Machine-learning estimates, not calculations

Crystal	Space group	System	Functional	Association energy for P_Ga(+2) + Ni_i(+1) → P_Ga–Ni_i(+3) [eV]
wurtzite GaN	P63mc	nearest-neighbor pair of an extra, interstitial nickel atom and phosphorus replacing a gallium atom	estimated HSE06	-1